Approximate values: calculated results with some random noise added.

This section concerns the Hg0.375Zn0.625S0.5625Te0.4375/Zn0.5Cd0.5S0.1875Se0.8125 interface grown on GaAs(001), whose electron barrier from the first layer into the second in approximate HSE06 + spin-orbit coupling is about 0.00 eV.
If you need the transition level below conduction band (0/-1) for a missing aluminum atom complexed with a tellurium-for-arsenic substitution in zinc-blende AlAs, approximate HSE06 gives 1.53 eV.
Approximate r²SCAN free energy of segregation to grain boundaries for the Sn impurity in Cu at T = 650 K: about -0.49 eV.
If approximate HSE06 is used for a missing tungsten atom complexed with a molybdenum-for-tungsten substitution in 2H-WSe2, the resulting binding energy (positive if they attract) (between neutral defects) is -0.11 eV.
Going by approximate HSE06, the binding energy (positive if they attract) (between neutral defects) for Be on Ga's site next to interstitial H in beta-Ga2O3 (C2/m) should be 4.24 eV.
Approximate HSE06 migration barrier (in all three dimensions) for diffusion of interstitial vanadium in zinc-blende AlAs (q = +2, unpaired electrons: 3): 1.52 eV.
For a system consisting of the ZrS2 monolayer/NiSi2 (110) interface, the approximate r2SCAN+rVV10 unrelaxed work of separation is 0.80 J/m².
Turning to diffusion of interstitial cobalt in corundum Al2O3 (q = +1, unpaired electrons: 2), the approximate r²SCAN migration barrier (within the (0 0 1) plane) amounts to about 3.44 eV.
The predicted metastable transition level above valence band (+2/+1) for a hydrogen interstitial defect complexed with a missing nitrogen atom in hexagonal BN, using approximate r²SCAN, is 0.63 eV.
The entry for Se_Si at the GaP/Si(001) heterointerface (1.69×10¹⁴/cm²) records the approximate r²SCAN energy relative to the main interface site (in place of Si, in the interior of Si) as about 0.14 eV.
For the unrelaxed work of separation for monolayer MoSi2N4 on Sb(01-12), the approximate r2SCAN+rVV10 value is about 0.57 J/m².
In approximate r²SCAN, the segregation energy (from the interior of In0.5Ga0.5P) associated with Bi in place of As or P at the interface of In0.5Ga0.5P on GaAs(001) (1.56×10¹⁴ per cm²) is -0.15 eV.
Density functional theory with approximate HSE06 puts the segregation energy (from the interior of Si0.5Ge0.5) for an interfacial P_Ge or P_Si defect in the Si0.5Ge0.5/Si(111) heterostructure (1.95×10¹⁴/cm²) (remark: the alloy is an ordered stand-in) at -0.15 eV.
[approximate r2SCAN+rVV10] The work of separation for orthorhombic ScAlN2 (010) [wurtzite (10-10)] on a rhombohedral GeTe (11-20) substrate is about 1.8 J/m².
Our approximate HSE06 + spin-orbit coupling estimate of the hole barrier from the first layer into the second for the GaSb/In0.375Ga0.625As0.375Sb0.625 interface grown on GaSb(001) is about 0.2 eV.
Evaluating the segregation energy (from the interior of Si0.5Ge0.5) for Sn in place of Ge or Si at the interface of Si0.5Ge0.5 on Si(111) (1.95×10¹⁴ per cm²) (remark: the alloy is an ordered stand-in) with approximate r²SCAN gives 0.0 eV.
The approximate r2SCAN+rVV10 with HSE06 band edges result for the conduction offset (film less substrate) of trigonal BaMg2Sb2 (0001) deposited on cubic BeS (110) is 0.2 eV.
Applied to F as an interstitial at the interface of Si0.75Ge0.25 on Si(001) (0.84×10¹⁴ per cm²) (remark: the alloy is an ordered stand-in), approximate r²SCAN gives the segregation energy (from the interior of Si) as -0.02 eV.
